Machine-learning estimates, not calculations

Compound, Functional, Remark, Work of separation per unit area [J/m²]
Pm-3m NbIr3(110) on Pnma PrScO3(100), ML-predicted r2SCAN+rVV10, this method failed a lab check: work of separation, 2.52